Approximate values from a learned model for known or invented materials (not first-principles results):

| Formula | Space group | Functional | Debye characteristic temperature [K] |
|---|---|---|---|
| Ba3YNbSi4C2 | P3m1, no. 156 | ML-r²SCAN | 330 |
| Sr3PuVSn2SbO14 | P-1, no. 2 | ML-r²SCAN+U | 400 |
| Y2Pt4CuGe3 | P-4m2, no. 115 | ML-r²SCAN | 188 |
| YInGa | Imm2 | ML-r²SCAN | 288 |
| BaSb2Te4 | C2/m, no. 12 | ML-r²SCAN+rVV10 | 132 |
| Y3AlO | Pm-3m, no. 221 | ML-r²SCAN | 402 |
| TiPtAu | Imm2, no. 44 | ML-r²SCAN | 283 |
| Mg5AgAu4 | P4/mmm, no. 123 | ML-r²SCAN | 236 |
| VCo16Ge6W | Immm, no. 71 | ML-r²SCAN | 457 |
| orthorhombic LaCrO3 | - | ML-r²SCAN+U | 554 |
| CsCoVF6 | P-1, no. 2 | ML-r²SCAN+U | 290 |
| Hf2TlCuPd2 | I4/mmm, no. 139 | ML-r²SCAN | 225 |
| V5Cu2Ca5 | C2/m | ML-r²SCAN | 294 |
| Gd(SeO3)Cl | Pnma, no. 62 | ML-r²SCAN | 255 |
| MgFeZnP2 | I-4m2, no. 119 | ML-r²SCAN | 394 |
| Ba2NdAlIn6Ni2Rh | P-4m2, no. 115 | ML-r²SCAN | 224 |